Machine-learning estimates, not calculations

Within ML-HSE06, the 1NN complex of the W-on-Sr substitution with the Ge_Sr substitutional defect in tetragonal SrTiO3 is found to have a binding energy (positive if they attract) (Ge_Sr(0) + W_Sr(+3) → Ge_Sr–W_Sr(+3)) of 0.52 eV.

Mg_Zn + V_Zn complex with charge -2 in ZnTe (zinc-blende) was studied in estimated r2SCAN, where its migration enthalpy equals 1.25 eV.

Within ML-HSE06, C substituting for O and substitutional B on the Sn site on neighbouring sites in litharge-type SnO (remark: shallow levels aren't counted) is found to have a location of ε(+4/+3) above the valence band edge of 0.4 eV.

Within ML-predicted HSE06, Sn in place of one Si atom next to an extra, interstitial Cl atom in 3C-SiC is found to have a neutral complex dissociation energy of -0.05 eV.

A Ca_Ga substitution paired with Si in place of one Ga atom in zinc-blende GaAs was studied in ML-estimated HSE06, where its binding energy at E_F = the valence band's top equals 0.38 eV.

A complex of Cl substituting for O and the S_O substitutional defect at nearest-neighbour separation in θ-Al2O3 was studied in ML-predicted HSE06, where its binding energy for all-neutral constituents equals 0.35 eV.

The Ga_W-P_Se pair in bulk 2H-WSe2 was studied in surrogate HSE06, where its neutral-state association energy equals 0.74 eV.

Within ML-HSE06, a Ca atom occupying a Ge site next to Mg on the Ge site in rutile GeO2 is found to have a binding energy of the neutral pair of 1.9 eV.

Yttrium replacing an aluminum atom paired with a sodium interstitial in wurtzite AlN was studied in ML-HSE06, where its binding energy in the neutral charge state equals 0.35 eV.

Germanium replacing a silicon atom beside an As_Si substitution in silicon was studied in estimated HSE06, where its complex binding energy for total charge +1 equals -0.01 eV.

Within surrogate HSE06, an O_S substitution beside Cl in place of one S atom in 2H-MoS2 (space group P63/mmc) is found to have a stabilization energy of the pair in Cl_S(+1) + O_S(0) → Cl_S–O_S(+1) of 0.16 eV.

Within ML-estimated HSE06, La on Hf's site next to a vacancy of Zr in Hf0.5Zr0.5O2 in hafnia's polar orthorhombic form, with Hf and Zr in alternate (001) planes is found to have a binding energy of the complex formed via La_Hf(-1) + v_Zr(-2) → La_Hf–v_Zr(-3) of 0.59 eV.

The C_Si-Sr_Si pair in α-quartz SiO2 was studied in surrogate HSE06, where its reaction energy gain for C_Si(+1) + Sr_Si(+1) → C_Si–Sr_Si(+2) equals 1.8 eV.

The C_O-Sc_Mg pair in rock-salt MgO was studied in ML-HSE06 (remark: shallow levels aren't counted), where its transition level above valence band (+1/0) equals 2.64 eV.

Within surrogate HSE06, Al on the Zn site paired with Na substituting for Ga in InGaZnO4 (space group P2/m) (an ordered alloy) (remark: shallow levels aren't counted) is found to have a ε(0/-1) above the valence band maximum of 0.71 eV.

C replacing an O atom next to a Lu atom occupying a Sn site in rutile SnO2 (space group P42/mnm) was studied in ML-HSE06, where its binding energy of the +5 complex equals 3.48 eV.

Interstitial Mn in the first coordination shell of one Li atom in an interstitial position in monoclinic HfO2 (space group P21/c) was studied in ML-estimated HSE06, where its binding energy (positive if they attract) (Li_i(+1) + Mn_i(+2) → Li_i–Mn_i(+3)) equals -0.29 eV.

Within surrogate HSE06, a single Nb atom replacing Zn next to Si occupying one Zn site in wurtzite ZnO (space group P63mc) is found to have a binding energy (positive if they attract) (Nb_Zn(+1) + Si_Zn(+2) → Nb_Zn–Si_Zn(+3)) of -0.92 eV.

Within ML-predicted HSE06, one Si atom in place of a host B atom and one K atom in place of a host B atom side by side in hexagonal BN is found to have a Fermi-level-dependent binding energy at the conduction band's bottom of -0.02 eV.

P at a site normally held by In and substitutional F on the O site on neighbouring sites in bixbyite In2O3 was studied in surrogate HSE06, where its fixed-charge binding energy for F_O(+1) + P_In(+2) → F_O–P_In(+3) equals -0.06 eV.

The vanadium interstitial paired with a phosphorus substitutional in C (carbon) (space group Fd-3m) was studied in estimated HSE06, where its association energy (EF = Ev + Eg/2, positive means attraction) equals -0.23 eV.

Within ML-estimated HSE06, the Be_In-O_P pair in ZB InP is found to have a binding energy of the pair in charge state 0 of 0.7 eV.

Within surrogate HSE06, a nearest-neighbor pair of a sulfur atom occupying an arsenic site and oxygen in place of one arsenic atom in zinc-blende BAs is found to have a binding energy (positive if they attract) (O_As(+1) + S_As(+1) → O_As–S_As(+2)) of -0.14 eV.

Within estimated HSE06, a vacancy on the S site beside a Ti_Zn substitution in zinc-blende ZnS (space group F-43m) is found to have a binding energy for Ti_Zn(+2) + v_S(+2) → Ti_Zn–v_S(+4) of -1.69 eV.

Within ML-HSE06, Mg substituting for Zn next to a Cl atom at an interstitial site in zinc-blende ZnSe is found to have a fixed-charge binding energy for Mg_Zn(0) + Cl_i(+1) → Mg_Zn–Cl_i(+1) of 0.3 eV.

The Fe-on-Y substitution with an empty Y lattice site as its nearest neighbour in bixbyite Y2O3 was studied in ML-HSE06, where its binding energy of the complex formed via Fe_Y(-1) + v_Y(-3) → Fe_Y–v_Y(-4) equals -0.61 eV.

Within ML-predicted HSE06, substitutional C on the La sublattice paired with a Nb atom occupying a La site in hexagonal La2O3 is found to have a complex binding energy with E_F at mid-gap of 0.8 eV.

The N interstitial adjacent to C at an interstitial site in zircon, ZrSiO4 was studied in ML-estimated HSE06 (remark: shallow levels aren't counted), where its transition level above valence band (+3/+1) equals 2.6 eV.

A complex of Al substituting for Ti and Cl at an O site in rutile TiO2 was studied in ML-estimated HSE06, where its binding energy of the pair in charge state +2 equals 0.57 eV.

I on P's site next to Sr on Ga's site in zinc-blende GaP was studied in ML-HSE06 (remark: shallow levels aren't counted), where its E(+1/-1) − E_VBM equals 2.2 eV.

Within estimated HSE06, Ba on Si's site next to interstitial C in HfSiO4 (space group I41/amd) is found to have a binding energy (positive if they attract) (Ba_Si(-2) + C_i(0) → Ba_Si–C_i(-2)) of 1.13 eV.

Within ML-HSE06, the V_N-Li_i complex in wurtzite GaN (space group P63mc) is found to have a binding energy (positive if they attract) (between neutral defects) of 1.3 eV.